At the ML-r²SCAN with HSE06 band edges level, Li on Ca's site in CaSi(BO3)2 (space group R-3) (remark: further charges may be stable) shows an ε(-1/0) − E_v of 1.82 eV.